Estimates for ideal, clean interfaces

Formula  Functional  Remark  Work of separation [J m-2]
CuBr (100) [F4̄3m] with an IrO₂ (101) [P4₂/mnm] overlayer  estimated r2SCAN+rVV10  this method failed a lab check: work of separation  0.81
C2/m Hf2Te(001) on P6/mmm YGa2(0001)  estimated r2SCAN+rVV10  -  1.6